Compound, Symmetry, Case, Theory, Result
Zr, #229, yttrium dissolved at low concentration, ML-r²SCAN, heat of solution from its element 0.51 eV
NbZnBa₂O₆(210) surface, #225, -, ML-r²SCAN, surface energy 0.81 J/m2